These calculated values have been blurred a little, so none is exact

Formula & Symmetry & System & Method & Complex binding energy (> 0 is attractive) for neutral pair from neutral constituents [eV] \\
\hline
zinc-blende GaAs & F-43m & As on Ga's site next to In on Ga's site & approximate DFT-HSE06 & 0.04 \\